ML-r2SCAN with HSE06 band edges gives LaGe on AlN(10-10) (remark: this method failed a lab check) an n-type Schottky barrier of 2.4 eV.

ML-r2SCAN+rVV10 gives a (0 0 1)-oriented surface of Hf7 O46 Te15 Zn1 in No. 6 an IP of 5.9 eV.

ML-r2SCAN predicts that the Cu-In compound Cu6In in No. 123 has a free-carrier plasma frequency of 8.1 eV.

ML-r2SCAN+rVV10 predicts that amorphous Zr29.1Ba6.4O64.5 (remark: a learned potential made the glass) has an E-modulus of 107 GPa.